At the ML-HSE06 + spin-orbit coupling level, the InxGa1−xAs (x = 0.9375)–MgTe heterointerface on a (110) In0.125Ga0.875Sb substrate (remark: this method failed a lab check) shows a VBM of In0.9375Ga0.0625As relative to MgTe of 0.8 eV. At the ML-HSE06 + spin-orbit coupling level, the AlSb–GaAs1−xPx (x = 0.875) heterointerface on a (001) GaAs0.125P0.875 substrate (remark: this method failed a lab check) shows a VBM of AlSb relative to GaAs0.125P0.875 of 1.2 eV. At the ML-HSE06 + spin-orbit coupling level, the Ge1−xSnx (x = 0.125)–AlAs1−xPx (x = 0.25) heterointerface on a (001) Ge0.9Sn0.1 substrate (remark: this method failed a lab check) shows a VBM of Ge0.875Sn0.125 relative to AlAs0.75P0.25 of 1.3 eV. At the ML-HSE06 + spin-orbit coupling level, In0.1875Ga0.8125Sb/In0.25Al0.75As0.75P0.25 on InAs(110) (remark: this method failed a lab check) shows a VBM of In0.1875Ga0.8125Sb relative to In0.25Al0.75As0.75P0.25 of 0.9 eV.